Surrogate-model predictions

orthorhombic KO(111) on cubic Na2Se(111)
functional: ML-predicted r2SCAN+rVV10
work of separation W_sep: 0.67 J m⁻²

Pnma Ru2Si(001) on Fm-3m Rh(110)
functional: ML-predicted r2SCAN+rVV10
work of separation W_sep: 4.52 J m⁻²

cubic TiN(100) on monoclinic CuAl(11-2)
functional: ML-predicted r2SCAN+rVV10
work of separation W_sep: 1.43 J m⁻²

Fm-3m TiN(100) on Cmcm CaPtO3(011)
functional: ML-predicted r2SCAN+rVV10
remark: this method failed a lab check: work of separation
work of separation W_sep: 2.85 J m⁻²

cubic LaRu2(100) on orthorhombic Y3TaO7(010)
functional: ML-predicted r2SCAN+rVV10
remark: this method failed a lab check: work of separation
work of separation W_sep: 2.15 J m⁻²

cubic HoNiSb(110) on cubic ZnS(110)
functional: ML-predicted r2SCAN+rVV10
work of separation W_sep: 1.07 J m⁻²

P213 CoSi(110) on Fm-3m Li2Se(110)
functional: ML-predicted r2SCAN+rVV10
remark: this method failed a lab check: work of separation
work of separation W_sep: 1.03 J m⁻²

tetragonal CuBS2(103) on trigonal CaMg2Bi2(10-11)
functional: ML-predicted r2SCAN+rVV10
work of separation W_sep: 1 J m⁻²

Pm-3n W(111) on R-3m Bi2Te2S(0001)
functional: ML-predicted r2SCAN+rVV10
remark: this method failed a lab check: work of separation
work of separation W_sep: 2.54 J m⁻²

hexagonal RhTe(10-10) on tetragonal IrO2(100)
functional: ML-predicted r2SCAN+rVV10
work of separation W_sep: 0.95 J m⁻²

trigonal Ta2C(0001) on rhombohedral RbSmO2(10-11)
functional: ML-predicted r2SCAN+rVV10
remark: this method failed a lab check: work of separation
work of separation W_sep: 1.14 J m⁻²

orthorhombic Pt2Ge3(001) on orthorhombic NiGe(001)
functional: ML-predicted r2SCAN+rVV10
work of separation W_sep: 3.24 J m⁻²

cubic TaC(100) on tetragonal In(001)
functional: ML-predicted r2SCAN+rVV10
work of separation W_sep: 1.12 J m⁻²

cubic TiW(100) [bcc (100)] on tetragonal Ni3P(110)
functional: ML-predicted r2SCAN+rVV10
work of separation W_sep: 3.93 J m⁻²

orthorhombic CaZrO3(100) on orthorhombic LaFeO3(100)
functional: ML-predicted r2SCAN+rVV10
work of separation W_sep: 3.06 J m⁻²

Fm-3m Yb(100) on Fm-3m Mg2Si(110)
functional: ML-predicted r2SCAN+rVV10
remark: this method failed a lab check: work of separation
work of separation W_sep: 1.62 J m⁻²